ML estimates for known or invented materials (not first-principles results)

cubic KBr(110)/tetragonal ZrO$_{2}$(100) interface | ML-r²SCAN+rVV10 with HSE06 band edges | valence band offset of KBr with respect to ZrO$_{2}$: 0.27 eV
K$_{2}$LiNaSe$_{2}$ (Ibam) | ML-HSE06 | predicted bandgap: 3.36 eV
Mo$_{2}$B on a 6H-SiC(0001) substrate | ML-r²SCAN with HSE06 band edges (remark: this method failed a lab check) | n-type barrier height: 0.90 eV
KTaO3/LaScO3 on BiScO3(001) | an ML model of a dielectric-dependent hybrid + SOC (remark: this method failed a lab check) | valence band offset of KTaO$_{3}$ with respect to LaScO$_{3}$: 0.04 eV
Co$_{2}$MnS$_{4}$ (R3m) | ML-r2SCAN | free-carrier plasma frequency: 1.14 eV
C16H16CaO5S (Cmc21) | ML-r2SCAN | isotopically pure average lattice thermal conductivity at 300 K (r2SCAN, BTE): 1.30 W m⁻¹ K⁻¹
β-Al$_{1.5}$In$_{0.25}$Ga$_{0.25}$O$_{3}$/β-Al$_{0.75}$In$_{0.5}$Ga$_{0.75}$O$_{3}$ heterostructure grown on β-Al$_{0.5}$Ga$_{1.5}$O$_{3}$(−201) | an ML model of a dielectric-dependent hybrid + SOC (remark: this method failed a lab check) | conduction band offset of β-Al$_{0.75}$In$_{0.5}$Ga$_{0.75}$O$_{3}$ with respect to β-Al$_{1.5}$In$_{0.25}$Ga$_{0.25}$O$_{3}$: -0.85 eV
GeInSb (Pbcn), (101) surface plane | ML-r²SCAN+rVV10 | surface energy σ: 0.67 J m⁻²
NbTa$_{10}$Ti$_{2}$ (R3) | ML-r²SCAN, from the Fermi surface | mean plasma frequency: 4.32 eV
Pd$_{3}$W$_{4}$Zr (Pmmm) | ML-r2SCAN | bulk modulus B: 246 GPa
Ca14CdZnO16 (P4/mmm), neutral Ca vacancy, Ca-rich | ML-r2SCAN | formation enthalpy: 8.08 eV
Al$_{0.125}$Ga$_{0.875}$P/Si$_{0.03125}$Ge$_{0.96875}$ heterostructure grown on GaP(001) | ML-HSE06 + SOC (remark: this method failed a lab check) | valence band offset of Al$_{0.125}$Ga$_{0.875}$P with respect to Si$_{0.03125}$Ge$_{0.96875}$: -1.36 eV
tetragonal BaAu$_{2}$O$_{4}$(110)/hexagonal CdSe(10-10) interface | ML-r²SCAN+rVV10 with HSE06 band edges | valence band offset of BaAu$_{2}$O$_{4}$ with respect to CdSe: -0.70 eV
cubic Nb(110)/orthorhombic LaAsTe(101) stack | ML-r²SCAN+rVV10 with HSE06 band edges (remark: this method failed a lab check) | n-type barrier height: 0.10 eV
Cl$_{6}$F$_{4}$H$_{3}$K$_{3}$Mg$_{2}$ (I4/mcm) | ML-r2SCAN | electronic part of the relative permittivity at the r²SCAN level: 2.25
AlBiNi$_{2}$Zr$_{2}$ (I-42d), (001) surface plane | an ML model of the study of adsorption in HSE06+D4 (starting from r²SCAN's structures) | HSE06-D4 adsorption energy of CO: -2.53 eV
graphite/ML WSSe (S side down) contact | ML-r²SCAN+rVV10 | energy per unit area to separate the interface into unrelaxed slabs: 0.33 J m⁻²
AsCTh$_{2}$ (I-42d), (100) surface plane | ML-r2SCAN | work function: 2.80 eV
Al$_{3}$CoY$_{4}$ (P4/mmm) | ML-r2SCAN | formation energy: -0.36 eV atom⁻¹
Ag$_{12}$GdMn$_{2}$V$_{9}$ (I4/mmm) | ML-r2SCAN | modulus of rigidity: 39.6 GPa
KO$_{4}$RbTm$_{2}$ (P2/m), (001) surface plane | ML-r2SCAN | surface energy σ: 0.65 J m⁻²
NaP$_{2}$RbS$_{6}$Sr (P2$_{1}$/m) | ML-r²SCAN+rVV10 | predicted bandgap: 3.27 eV
rhombohedral Ge$_{4}$As$_{2}$Te$_{7}$(0001)/rhombohedral Sr$_{3}$P$_{2}$O$_{8}$(0001) interface | ML-r²SCAN+rVV10 with HSE06 band edges | valence band offset of Ge$_{4}$As$_{2}$Te$_{7}$ with respect to Sr$_{3}$P$_{2}$O$_{8}$: 1.45 eV
ZrTe$_{2}$/ML MoTe$_{2}$ contact | ML-r²SCAN+rVV10 | energy per unit area to separate the interface into unrelaxed slabs: 0.27 J m⁻²